Ca4Nb2O9 (P21/c), S on O's site by ML-r²SCAN with HSE06 band edges (remark: further charges may be stable) -> (+1/0) donor level above the valence band 1.9 eV